Surrogate-model predictions

A pair made of Be on the Al site and Sn on the Al site in corundum (aluminium oxide) was studied in estimated HSE (remark: shallow levels aren't counted), where its transition level ε(0/-2) measured from the VBM equals 6.26 eV. Within surrogate r²SCAN, Ga(i) migration in wurtzite beryllia (charge state +3) is found to have a migration barrier of 1.7 eV.